Estimates, from a fitted model

Columns: ML-estimated atomic volume [Å³]; ML-estimated formation enthalpy [eV/atom]; ML-estimated melting point T_m [K]; ML-estimated linear thermal expansion coefficient [10⁻⁶/K]
Sr3Sc2O5F2 = 14.4 -3.75 2096 11.4
NaCeSe2O8 = 13.7 -1.78 1100 15.0
S0.81Te0.19F4 = 15.4 -1.73 232 34.9
Lu4Ni3O9 (R3, No. 146) = 11.5 -2.81 2100 10.0
Ba3SrMg2Se2O12 = 13.6 -2.50 1578 13.5
Cd5Cl2O4 = 16.8 -1.35 1302 12.7
Li3P3Ag2 = 16.5 -0.44 1054 20.2
TaPdF7 = 14.5 -2.72 714 20.6